Estimates, from a fitted model

# ML-estimated band gap [eV]; ML-estimated static permittivity; ML-estimated room-temperature thermal conductivity [W/(cm K)]; ML-estimated volume per atom [Å³]; ML-estimated enthalpy of formation [eV per atom]
Cs1.8K0.2NaLaCl6: 6.76 7.3 0.0067 33 -2.48
Os3Li10SO10: 0.99 11.1 0.0262 10.7 -1.77
CuSc0.93In0.07S2: 1.80 17.0 0.0200 18.4 -1.44
K2PdO3: 1.29 8.4 0.0325 16.0 -1.17
Cu0.6548Ag0.0203Ga0.62Ge0.365S2: 2.31 9.6 0.0171 19.7 -0.65
Mg0.41Zn0.59O: 4.19 7.4 0.173 11.8 -2.33
Na2Sb: 0.74 13.6 0.0122 29 -0.48
Na2Sn2Cd3O8: 3.08 13.3 0.0330 12.6 -1.70
K2Ni2As2O7F2: 4.09 7.0 0.0250 14.0 -1.87
Al0.9In0.1N: 4.96 9.7 0.189 10.9 -1.47
Bi2N0.06O2.94: 2.85 39.5 0.0102 16.5 -1.20
CuGaS0.31Se1.69 (I-42d): 1.77 10.5 0.0288 21 -0.60
Te0.99O0.01: 0.36 39.9 0.0175 34 -0.03
K4Ag9Sb4O12: 2.44 10.0 0.0069 17.9 -1.01
Li0.8Na0.2GaSi2Se6: 2.87 9.1 0.0104 25 -0.78
SnHg2GeP4: 0.82 17.8 0.0287 23 -0.06